Surrogate-model predictions

The Ag_Sn–Ca_Sn pair in rutile tin dioxide (space group P42/mnm) was studied in ML-estimated HSE (remark: shallow levels aren't counted), where its charge-state transition level (0/-1) referenced to the VBM equals 1 eV.
Within surrogate r²SCAN, vacancy-mediated Ni diffusion on the Zr sublattice in zirconia (ZrO2) (space group P42/nmc) (tetragonal, doubly negative) is found to have a migration barrier of 3.03 eV.
Within ML-HSE, a vacancy of O next to interstitial vanadium (V, which isn't a vacancy) in α-quartz GeO2 (space group P3121) (remark: shallow levels aren't counted) is found to have a charge-state transition level (0/-1) referenced to the VBM of 5.12 eV.
The Cl_i–O_i pair in wurtzite aluminum nitride (space group P63mc) was studied in surrogate HSE, where its pairing energy (> 0 is attractive) for p-type limit, EF = Ev equals 0.48 eV.
Within ML-estimated HSE, the As_N–Ga_Si pair in beta-silicon nitride (remark: shallow levels aren't counted) is found to have a charge-state transition level (+1/0) referenced to the VBM of 1.4 eV.
Within ML-estimated HSE, the Be_Hf–Be_Hf pair in monoclinic hafnium oxide (space group P21/c) (remark: shallow levels aren't counted) is found to have a charge-state transition level (0/-1) referenced to the VBM of 1.68 eV.
Within estimated r²SCAN, vacancy-mediated P diffusion on the O sublattice in alumina (Al2O3) (space group R-3c) (corundum, singly negative) is found to have a migration barrier of 4.84 eV.
The B_In–Ni_i pair in zinc-blende indium phosphide was studied in surrogate HSE, where its pairing energy (> 0 is attractive) for p-type limit, EF = Ev equals 0.29 eV.
Within ML-estimated HSE, the Ga_Zn–Y_In pair in IGZO (InGaZnO4) (space group P2/m) (ordered alloy structure) is found to have a pairing energy (> 0 is attractive) for neutral pair from neutral constituents of 0.04 eV.
Within ML-predicted HSE, Mg on Si's site next to Y on Si's site in α-quartz SiO2 (space group P3221) (remark: shallow levels aren't counted) is found to have a charge-state transition level (+1/0) referenced to the VBM of 0.94 eV.
Within ML-estimated HSE, the Ga_O–Zn_La pair in hexagonal lanthanum oxide is found to have a pairing energy (> 0 is attractive) for neutral pair from neutral constituents of 4.07 eV.
The As_O–Ni_i pair in cubic indium oxide was studied in estimated HSE (remark: shallow levels aren't counted), where its charge-state transition level (+5/+3) referenced to the VBM equals 1.01 eV.
Within estimated HSE, the C_N–Mo_B pair in boron nitride (BN) (space group F-43m) (remark: shallow levels aren't counted) is found to have a charge-state transition level (+1/0) referenced to the VBM of 3.07 eV.
K on Si's site next to P on Si's site in 4H-SiC (space group P63mc) was studied in ML-HSE, where its pairing energy (> 0 is attractive) for K_Si^{×} + P_Si^{•} -> (K_Si–P_Si)^{•} equals 0.57 eV.
The O_Zr–Ta_Hf pair in HZO (HfZrO4) (space group Pc) (ordered alloy structure) was studied in ML-HSE (remark: shallow levels aren't counted), where its charge-state transition level (-5/-6) referenced to the VBM equals 5.57 eV.
Within surrogate HSE, the Sc_Si–Zn_Si pair in diamond cubic silicon is found to have a pairing energy (> 0 is attractive) for Sc_Si′ + Zn_Si^{×} -> (Sc_Si–Zn_Si)′ of 1.38 eV.
Within estimated r²SCAN, migration of the Sb interstitial in hafnium silicate (HfSiO4) (space group I41/amd) (zircon-type, singly positive) is found to have a migration barrier of 0.69 eV.
Within ML-HSE, the F_Sb–Cl_i pair in zinc-blende gallium antimonide (remark: shallow levels aren't counted) is found to have a charge-state transition level (+1/-1) referenced to the VBM of 0.49 eV.
The P_O–S_O pair in β-gallium oxide was studied in ML-estimated HSE, where its pairing energy (> 0 is attractive) for n-type limit, EF = Ec equals 0.06 eV.
Within ML-estimated HSE, vacancy-mediated Te diffusion on the O sublattice in magnesium oxide (MgO) (space group Fm-3m) (rock-salt, net charge 0) is found to have a migration barrier of 4.7 eV.
Migration of the S interstitial in zinc telluride (ZnTe) (space group F-43m) (zinc-blende, net charge 0) was studied in ML-HSE, where its migration barrier equals 0.67 eV.
Within estimated HSE, the Se_O–H_i pair in bromellite (beryllium oxide) (remark: shallow levels aren't counted) is found to have a charge-state transition level (+3/+2) referenced to the VBM of 0.39 eV.
The Sn_Zn–W_Zn pair in zinc-blende ZnS (space group F-43m) was studied in ML-HSE (remark: shallow levels aren't counted), where its charge-state transition level (0/-1) referenced to the VBM equals 3.07 eV.
Within estimated HSE, P on Si's site next to interstitial Ge in zinc-blende SiGe (space group F-43m) (an ordered alloy) (remark: shallow levels aren't counted) is found to have a charge-state transition level (+1/0) under the CBM of 0.2 eV.